Approximate values from a learned model for possibly hypothetical materials (not simulated directly).

With ML-r2SCAN, we obtain for the (100) surface of Ca3Au3In (Pnma) a workfunction of 2.96 eV.